Estimates for ideal, clean interfaces

Q: What does surrogate r2SCAN+rVV10 give for Cmc2_1 WP2 (010) on top of Pm-3m LiTl (100)?
A: The work of separation per unit area is 1.62 J/m^2.

Q: What does surrogate r2SCAN+rVV10 give for I4_1/a SrZnF4 (112) on top of P4/mmm K2PdCl4 (100)?
A: The work of separation per unit area is 0.35 J/m^2.